Surrogate-model predictions

Na migration by the interstitial mechanism in ZrO2 (P42/nmc) (tetragonal, charge +1) was studied in ML-estimated r2SCAN, where its migration barrier equals 1.92 eV.